# Surrogate-model predictions for real and hypothetical materials (not simulated directly)

* AlIn2Te3 (space group C2/m): ML-hybrid DFT (HSE06) predicted band gap including spin-orbit coupling 1.5 eV